Estimates for ideal, clean interfaces

We ran ML-estimated r²SCAN+rVV10 on cubic Mg3NF3 (100) on top of hexagonal InN (11-20) and found that its work of separation (WoS) is 1.51 J m-2. When fluorite-type NiSi2 (110) on top of orthorhombic Ni3B (001) is calculated with ML-estimated r²SCAN+rVV10, the work of separation (WoS) is 3.88 J m-2. When Fm-3m PrH2(110) on Fd-3m MgAl2O4(100) is calculated with ML-estimated r²SCAN+rVV10 (remark: this method failed a lab check: work of separation), the work of separation (WoS) is 1.92 J m-2. We ran ML-estimated r²SCAN+rVV10 on Mg(0001) on SiO2(110) (rutile structure) (remark: this method failed a lab check: a work of adhesion's change between two substrates) and found that its interfacial cleavage energy is 1 J m-2. We ran ML-estimated r²SCAN+rVV10 on zinc-blende ZnTe (100) on top of rhombohedral CuFeO2 (01-12) and found that its work of separation (WoS) is 0.74 J m-2. We ran ML-estimated r²SCAN+rVV10 on δ-Ni2Si (001) on top of orthorhombic BaBr2 (100) (remark: this method failed a lab check: work of separation) and found that its work of separation (WoS) is 0.69 J m-2. We ran ML-estimated r²SCAN+rVV10 on P63/mmc Ti3Al(0001) on Fm-3m Rb2Se(111) (remark: this method failed a lab check: work of separation) and found that its work of separation (WoS) is 0.46 J m-2. When fcc Au (100) on top of hexagonal CaIn2P2 (0001) is calculated with ML-estimated r²SCAN+rVV10 (remark: this method failed a lab check: work of separation), the work of separation (WoS) is 2.37 J m-2. When the CoAl (110)/SrF2 (111) (fluorite structure) interface is calculated with ML-estimated r²SCAN+rVV10 (remark: this method failed a lab check: a work of adhesion's change between two substrates), the interfacial cleavage energy is 0.44 J m-2. We ran ML-estimated r²SCAN+rVV10 on orthorhombic SrZnO2 (001) on top of orthorhombic RuP2 (010) and found that its work of separation (WoS) is 1.54 J m-2. When Pm-3m CoAl(100) on Pm-3m YPd3(100) is calculated with ML-estimated r²SCAN+rVV10, the work of separation (WoS) is 5.14 J m-2. When P6/mmm BaAg5(10-10) on P4/mmm CuAu(001) is calculated with ML-estimated r²SCAN+rVV10, the work of separation (WoS) is 2.55 J m-2.